Estimates, from a fitted model

For each compound: ML-estimated volume per atom [Å³]; ML-estimated characteristic Debye temperature [kelvins]; ML-estimated thermal conductivity k [W/(cm K)]; ML-estimated highest phonon frequency ω_max [meV]
Ba4Ge3S9Br2 = 29, 212, 0.0078, 55.1
KNaH4S2N2O6 = 11.8, 337, 0.0097, 315
K3.94Na0.06Ti2H2O5F8 = 14.2, 318, 0.0139, 199
Rb2PtTi6O15 = 13.1, 450, 0.0187, 114
Na2NiAsO4F = 12.3, 420, 0.0265, 117
K3Te4P5H8O24 = 12.7, 315, 0.0137, 267
Na2Ti3H2O8 = 11.2, 510, 0.0235, 233
Nb3Pd = 17.1, 315, 0.108, 31.7